Estimates for ideal, clean interfaces

estimated r2SCAN+rVV10 predicts that Fm-3m Ag(110) on R-3m TlErS2(0001) (remark: this method failed a lab check: work of separation) has a work of separation of 0.5 J/m².